Surrogate-model predictions

When rhombohedral BiFeO₃ (11-20) covered by cubic YPd₃ (110) is calculated with ML-predicted r2SCAN+rVV10 (remark: this method failed a lab check: work of separation), the work of separation per unit area is 3.17 J/m².
When marcasite-type NiSb₂ (101) covered by cubic TmAu (100) is calculated with ML-predicted r2SCAN+rVV10, the work of separation per unit area is 2.42 J/m².
We ran ML-predicted r2SCAN+rVV10 on P63/mmc PdTe(10-10) on P-4m2 AlGaAs2(100) [zincblende (110)] (remark: this method failed a lab check: work of separation) and found that its work of separation per unit area is 1.03 J/m².
When fcc Al (111) covered by CsCl-type PrCd (100) is calculated with ML-predicted r2SCAN+rVV10, the work of separation per unit area is 2.07 J/m².
We ran ML-predicted r2SCAN+rVV10 on tetragonal Ba₂Nb₅O₉ (001) covered by tetragonal Sr₂Nb₅O₉ (001) and found that its work of separation per unit area is 2.69 J/m².
We ran ML-predicted r2SCAN+rVV10 on tetragonal InGaSb₂ (100) [zincblende (110)] covered by rhombohedral RbHoS₂ (10-14) and found that its work of separation per unit area is 0.43 J/m².
When hexagonal TaSi₂ (10-11) covered by monoclinic Ni₃Sn₄ (100) is calculated with ML-predicted r2SCAN+rVV10, the work of separation per unit area is 2.79 J/m².
When β-TeO₃ (01-12) covered by cubic Rb₂TeCl₆ (100) is calculated with ML-predicted r2SCAN+rVV10, the work of separation per unit area is 0.46 J/m².
When orthorhombic CaCl₂ (010) covered by half-Heusler NbFeSb (100) is calculated with ML-predicted r2SCAN+rVV10, the work of separation per unit area is 0.75 J/m².
When half-Heusler DyNiSb (100) covered by anti-ThCr2Si2-type Gd₂BiO₂ (001) is calculated with ML-predicted r2SCAN+rVV10 (remark: this method failed a lab check: work of separation), the work of separation per unit area is 2.09 J/m².
We ran ML-predicted r2SCAN+rVV10 on cubic CdS (110) covered by tetragonal BaCu₂O₂ (001) and found that its work of separation per unit area is 1.03 J/m².
We ran ML-predicted r2SCAN+rVV10 on tetragonal Nb₃B₂ (110) covered by trigonal TiTe₂ (0001) and found that its work of separation per unit area is 1.96 J/m².
We ran ML-predicted r2SCAN+rVV10 on tetragonal YSi₂ (101) covered by hexagonal TiSe (10-10) and found that its work of separation per unit area is 1.47 J/m².
We ran ML-predicted r2SCAN+rVV10 on monoclinic CoGe (100) covered by hexagonal CuS (0001) and found that its work of separation per unit area is 1.64 J/m².
When CoAl(110) on NaTaO3(001) (orthorhombic perovskite structure) is calculated with ML-predicted r2SCAN+rVV10 (remark: this method failed a lab check: a work of adhesion's change between two substrates), the interface separation energy is 1.03 J/m².
When hexagonal Zr (0001) covered by orthorhombic LaRh (001) is calculated with ML-predicted r2SCAN+rVV10, the work of separation per unit area is 2.87 J/m².